Machine-learning estimates, not calculations

TaN (10-11) (P-62m) on bcc Li (110) by ML-r2SCAN+rVV10 -> work per unit area to separate the interface into two free surfaces 2.18 J/m²
P4/nmm ZrSiSe(001) on Pm-3m HfIr3(100) by ML-r2SCAN+rVV10 -> work per unit area to separate the interface into two free surfaces 2.01 J/m²
I41/amd TiO2(101) on Pm-3m Sr3BiN(110) by ML-r2SCAN+rVV10 -> work per unit area to separate the interface into two free surfaces 1.09 J/m²
Fm-3m PaN(111) on Fm-3m Al(110) by ML-r2SCAN+rVV10 -> work per unit area to separate the interface into two free surfaces 2.76 J/m²
KCl (110)/Tl (0001) interface by ML-r2SCAN+rVV10 (remark: this method failed a lab check: a work of adhesion's change between two substrates) -> reversible work per unit area to separate the interface into two free surfaces 0.33 J/m²
orthorhombic Nb3B4 (101) on tetragonal ZrO2 (101) by ML-r2SCAN+rVV10 (remark: this method failed a lab check: work of separation) -> work per unit area to separate the interface into two free surfaces 2.55 J/m²
TiSi2 (010) (Cmcm) on orthorhombic MgTe2O5 (001) by ML-r2SCAN+rVV10 (remark: this method failed a lab check: work of separation) -> work per unit area to separate the interface into two free surfaces 1.94 J/m²
monoclinic ZrTe3 (001) on tetragonal Nb4O5 (100) by ML-r2SCAN+rVV10 -> work per unit area to separate the interface into two free surfaces 1.71 J/m²
P-3m1 Nd2O3(0001) on Fd-3m C(111) by ML-r2SCAN+rVV10 -> work per unit area to separate the interface into two free surfaces 1.93 J/m²
Fd-3m YRh2(111) on P63/mmc Ru(0001) by ML-r2SCAN+rVV10 -> work per unit area to separate the interface into two free surfaces 3.86 J/m²
fcc Rh (110) on orthorhombic ZrGeTe4 (010) by ML-r2SCAN+rVV10 (remark: this method failed a lab check: work of separation) -> work per unit area to separate the interface into two free surfaces 1.81 J/m²
Pm-3m TmAu(100) on P-1 HfZrO4(101) [baddeleyite (-101)] by ML-r2SCAN+rVV10 (remark: this method failed a lab check: work of separation) -> work per unit area to separate the interface into two free surfaces 2.25 J/m²